Machine-learning estimates for real and hypothetical materials.

## Nb4N5–ZnS(110) interface
ML-r2SCAN results
interface energy: 1.5 J/m²

## body-centered tetragonal In(101) deposited on β-BeO2H2(001)
ML-r²SCAN+rVV10 with HSE06 band edges results
remark: this method failed a lab check
electron barrier: 2.1 eV

## K2NaPuO5 in Immm
ML-r2SCAN results
estimated band gap: 1.8 eV

## BeAl2TeSe3 in Amm2, #38
ML-r2SCAN results
remark: without LO-TO splitting
highest zone-center phonon frequency: 501 cm-1

## I4/mcm Mo2B(001) on Fm-3m Cu(100), fit 4
ML-r²SCAN+rVV10 results
remark: this method failed a lab check
work of separation: 4.3 J/m²

## Sr5RuPb2(120) surface in Pbam, #55
ML-r²SCAN+rVV10 results
work function: 2.8 eV

## amorphous SiO2/HfO2 with an oxide layer of 75% Lu and 25% Ba
ML-r2SCAN results
remark: a learned potential made the glass; this method failed a lab check; the HfO2 is largely crystalline
threshold shift: -0.58 V

## Ba2SrBi2 in Cmc2_1, #36, Sr self-interstitial
ML-r²SCAN+rVV10 with HSE06 band edges results
remark: further charges may be stable
transition level above valence band (+1/0): 1.3 eV

## PbMg8Si7F48(01-12) surface in R-3, #148, from the bulk band edges
ML-HSE06 results
ionization energy: 12.0 eV

## alpha-Al, isolated La solute atom
ML-r2SCAN results
heat of solution from its element: 0.4 eV

## Ca3La2MgAlAu3 in Ibam, #72
ML-r2SCAN results
plasma frequency: 2.5 eV

## crystalline ZrTaN2 on amorphous ZrO2
ML-r2SCAN results
remark: a learned potential made the glass; this method failed a lab check
effective work function: 4.1 eV